ML estimates for materials that may not exist (not calculations):

Calculations on the Zr-Co-Pt compound Zr2CoPt (space group Pmc21, no. 26) with ML-DFT-r2SCAN yield a second-order elastic constant C33 of 203 GPa.
Calculations on the yttrium copper silicide Y2Cu3Si2 (space group C2/m, no. 12) with ML-DFT-r2SCAN yield a second-order elastic constant C33 of 177 GPa.
With ML-r²SCAN+U, we obtain for ZnMnFeO4 (space group Cmcm) a second-order elastic constant C33 of 289 GPa.
With ML-DFT-r2SCAN, we obtain for the Sr-Pt-Au-Zn compound SrPtAuZn2 (space group I4mm, no. 107) a second-order elastic constant C33 of 122 GPa.
Calculations on PtSb2S4 (space group I4cm, no. 108) with ML-r²SCAN+rVV10 yield a second-order elastic constant C33 of 65 GPa.
With ML-r²SCAN+rVV10, we obtain for the niobium cobalt platinum sulfide Nb4CoPtS12 (space group P63/mmc, no. 194) a second-order elastic constant C33 of 92 GPa.
With ML-DFT-r2SCAN, we obtain for the Ba-Mg-Rh compound Ba2Mg3Rh2 (space group C2/m, no. 12) a second-order elastic constant C33 of 63 GPa.
Calculations on Ta3Cu9Te2As9S (space group R3m, no. 160) with ML-DFT-r2SCAN yield a second-order elastic constant C33 of 120 GPa.
With ML-DFT-r2SCAN, we obtain for the Sr-Mg-Ag compound SrMg2Ag2 (space group I4/mmm, no. 139) a second-order elastic constant C33 of 61 GPa.
Calculations on HoSbO4 (space group P21/c, no. 14) with ML-DFT-r2SCAN yield a second-order elastic constant C33 of 319 GPa.
Calculations on the Co-Cu compound Co4Cu5 (space group Immm, no. 71) with ML-DFT-r2SCAN yield a second-order elastic constant C33 of 265 GPa.
Calculations on the Rh-Sr-Al compound RhSrAl2 (space group Cmme, no. 67) with ML-DFT-r2SCAN yield a second-order elastic constant C33 of 99 GPa.
With ML-DFT-r2SCAN, we obtain for YRh5Al (space group P4/mmm) a second-order elastic constant C33 of 235 GPa.
Calculations on the calcium plutonium vanadium oxide CaPuV2O6 (space group Pc, no. 7) with ML-r²SCAN+U yield a second-order elastic constant C33 of 307 GPa.
With ML-DFT-r2SCAN, we obtain for C11H14Cl2O (space group P21, no. 4) a second-order elastic constant C33 of 15 GPa.
Calculations on the Ba-In-Cu-Pt compound Ba3In8CuPt9 (space group Pnma, no. 62) with ML-DFT-r2SCAN yield a second-order elastic constant C33 of 130 GPa.